Predictions of a model fitted to DFT for materials that may not exist (not first-principles results).

When body-centered cubic Nb(110) deposited on cubic BaF2(111) is calculated with ML-r2SCAN+rVV10 with HSE06 band edges (remark: this method failed a lab check), the electron barrier is 2.17 eV. When cubic Pd13Te3(110) deposited on orthorhombic Au2O3(100) is calculated with ML-r2SCAN+rVV10 with HSE06 band edges (remark: this method failed a lab check), the electron barrier is 1.10 eV.